Rough figures, taken from calculations and perturbed at random

wurtzite AlN, single Al vacancy and a single Ca atom replacing Al side by side / approximate HSE06 (remark: Ca_Al–v_Al(+2) can rearrange into a lower defect; the host may rearrange around Ca_Al–v_Al(+2); Ca_Al–v_Al can rearrange into a lower defect; v_Al can rearrange into a lower defect) / binding energy (positive if they attract) (Ca_Al(+1) + v_Al(+1) → Ca_Al–v_Al(+2)): 1.95 eV